Surrogate-model predictions

At the surrogate r2SCAN+rVV10 level, the Nb(110)/Ni2B(101) (CuAl2 type) interface (remark: this method has passed no lab check, and failed one on pairs that react) shows a work of separation W_sep of 4.61 J/m2. At the surrogate r2SCAN+rVV10 level, P-6m2 InSe(0001) on Cccm SrGa2Te4(010) shows a work of separation W_sep of 0.27 J/m2.